Rough figures, taken from calculations and perturbed at random.

The approximate DFT-HSE06 data give the binding energy (positive if they attract) (between neutral defects) for the (Hᵢ + Hᵢ) complex in gallium nitride as about 2.9 eV.
For a system consisting of the (O_P + V_P) complex in indium phosphide (remark: the host may rearrange around O_P–v_P(0)), the approximate DFT-HSE06 binding energy (positive if they attract) (between neutral defects) is about 0.4 eV.
According to approximate DFT-HSE06, the binding energy (positive if they attract) (between neutral defects) for the (C_O + Liᵢ) complex in monoclinic gallium oxide equals about 0.72 eV.
As for the (Ge_Al + Hf_Al) complex in aluminum nitride, the binding energy (positive if they attract) (between neutral defects) with approximate DFT-HSE06 comes out at 1.4 eV.
For the (V_As + V_In) complex in CuAu-I ordered InGaAs₂ (an ordered alloy) (remark: v_In can rearrange into a lower defect), the binding energy (positive if they attract) (between neutral defects) expected from approximate DFT-HSE06 is 2.29 eV.
If you need the binding energy (positive if they attract) (between neutral defects) for the (S_O + Sr_Hf) complex in monoclinic hafnium oxide (remark: the host may rearrange around Sr_Hf(0)), approximate DFT-HSE06 gives about 2.8 eV.
Approximate DFT-HSE06 predicts the binding energy (positive if they attract) (between neutral defects) for the (Ca_Al + Li_Al) complex in aluminum nitride to be 0.9 eV.
In this work, the binding energy (positive if they attract) (between neutral defects) for C on Si's site next to vanadium (V, which isn't a vacancy) on Si's site in 4H-SiC (P63mc) at the approximate DFT-HSE06 level is 0.60 eV.
